According to ML-r2SCAN, quasi-harmonic to first order, AuPd₅Hf₂ (space group P4/mmm, #123) has an αV/3 at 300 K (r2SCAN) of 10.3 10⁻⁶/K.
At the ML-r2SCAN+rVV10, quasi-harmonic to first order level, AuGeBi (space group Cmcm, #63) shows an αV/3 at 300 K (r2SCAN) of 15.8 10⁻⁶/K.
At the ML-r2SCAN, quasi-harmonic to first order level, Al₁₂Ta₅Ti₃Hf₈ (space group P6mm, #183) shows an αV/3 at 300 K (r2SCAN) of 7.4 10⁻⁶/K.
At the ML-DFT-r2SCAN level, P₃ZnS₄ (space group P-43m, #215) shows an average linear thermal expansivity at T = 300 K of 16.2 10⁻⁶/K.
At the ML-r2SCAN, quasi-harmonic to first order level, Sc₂GeO₄ (space group Fd-3m, #227) shows an αV/3 at 300 K (r2SCAN) of 7.1 10⁻⁶/K.
According to ML-r2SCAN, quasi-harmonic to first order, Sn₃Ag₃Cu₆ZnMg₂ (space group P4/mmm, #123) has an αV/3 at 300 K (r2SCAN) of 23.1 10⁻⁶/K.
According to ML-DFT-r2SCAN, Cu₆B₁₂O₂₅ (space group P1, #1) has an average linear thermal expansivity at T = 300 K of 4.4 10⁻⁶/K.
At the ML-r2SCAN, quasi-harmonic to first order level, Ta₃TiB₈ (space group P6/mmm, #191) shows an αV/3 at 300 K (r2SCAN) of 6.1 10⁻⁶/K.
According to ML-r2SCAN, quasi-harmonic to first order, SnSi (space group Pnma, #62) has an αV/3 at 300 K (r2SCAN) of 6.9 10⁻⁶/K.
According to ML-r2SCAN, quasi-harmonic to first order, BeLaP (space group I4₁md, #109) has an αV/3 at 300 K (r2SCAN) of 8.9 10⁻⁶/K.
According to ML-r2SCAN, quasi-harmonic to first order, Nb₃ScB₈ (space group P6/mmm, #191) has an αV/3 at 300 K (r2SCAN) of 5.8 10⁻⁶/K.
At the ML-r2SCAN+rVV10, quasi-harmonic to first order level, Mg₃Sc (space group P-4m2, #115) shows an αV/3 at 300 K (r2SCAN) of 15.7 10⁻⁶/K.
According to ML-r2SCAN, quasi-harmonic to first order, Sr₃Cu₂Si₂Te₅W₃ (space group Cmc2₁, #36) has an αV/3 at 300 K (r2SCAN) of 12.0 10⁻⁶/K.
According to ML-r2SCAN, quasi-harmonic to first order, HgCd₃S₄ (space group I-42m, #121) has an αV/3 at 300 K (r2SCAN) of 3.9 10⁻⁶/K.
At the ML-r2SCAN, quasi-harmonic to first order level, LiScSiO4 (space group Pnma) shows an αV/3 at 300 K (r2SCAN) of 11.4 10⁻⁶/K.
At the ML-r2SCAN, quasi-harmonic to first order level, Mg₇Zn₃Si₁₂Ni₃₅Pt₈ (space group Pmmn, #59) shows an αV/3 at 300 K (r2SCAN) of 11.2 10⁻⁶/K.